Machine-learning estimates, not calculations

We ran ML-r2SCAN+rVV10 on zircon-type CaCrO4(101) with a L12 ThRh3(110) overlayer (remark: this method failed a lab check: work of separation) and found that its separation work is 2.1 J/m^2.

When cubic MgAg(111) with a bcc Nb(100) overlayer is calculated with ML-r2SCAN+rVV10, the separation work is 2.9 J/m^2.

When Au(001) on Y2Si2O7(110) (thortveitite structure) is calculated with ML-r2SCAN+rVV10 (remark: this method failed a lab check: a work of adhesion's change between two substrates), the ideal work of separation (W_sep) is 0.7 J/m^2.

We ran ML-r2SCAN+rVV10 on rhombohedral NaInS2(10-11) with a trigonal Co2AlSi2(0001) overlayer (remark: this method failed a lab check: work of separation) and found that its separation work is 0.6 J/m^2.

When cubic MgAg(111) with a rhombohedral MoB2(10-14) overlayer is calculated with ML-r2SCAN+rVV10, the separation work is 2.2 J/m^2.

When hexagonal CdSe(11-20) with an orthorhombic GeSe(100) overlayer is calculated with ML-r2SCAN+rVV10, the separation work is 0.3 J/m^2.

We ran ML-r2SCAN+rVV10 on cubic Tl2PtCl6(111) with a hexagonal MgB2(10-10) overlayer (remark: this method failed a lab check: work of separation) and found that its separation work is 1.7 J/m^2.

We ran ML-r2SCAN+rVV10 on Pnma Cr3C2(100) on P4/mbm Nb3B2(111) and found that its separation work is 4.9 J/m^2.

We ran ML-r2SCAN+rVV10 on R-3m KPrTe2(10-14) on Fm-3m Li3Sb(110) and found that its separation work is 0.6 J/m^2.

When tetragonal Pb2ZrTiO6(110) [perovskite (100)] with a tetragonal AlInAs2(100) [zincblende (110)] overlayer is calculated with ML-r2SCAN+rVV10, the separation work is 1 J/m^2.

When cubic YIr2(110) with an orthorhombic CrB(010) overlayer is calculated with ML-r2SCAN+rVV10, the separation work is 4.4 J/m^2.

When the Be(0001)/Mo-terminated Mo2B(001) interface is calculated with ML-r2SCAN+rVV10 (remark: this method has passed no lab check, and failed one on pairs that react), the ideal work of separation (W_sep) is 4.6 J/m^2.

We ran ML-r2SCAN+rVV10 on orthorhombic Ag2GeS3(110) with an α-V3S(110) overlayer (remark: this method failed a lab check: work of separation) and found that its separation work is 2.1 J/m^2.

When Pm-3m AuZn(111) on P63/mmc MoSe2(0001) is calculated with ML-r2SCAN+rVV10 (remark: this method failed a lab check: work of separation), the separation work is 0.7 J/m^2.

When rhombohedral CuRhO2(01-12) with a cubic LaS(100) overlayer is calculated with ML-r2SCAN+rVV10 (remark: this method failed a lab check: work of separation), the separation work is 2.6 J/m^2.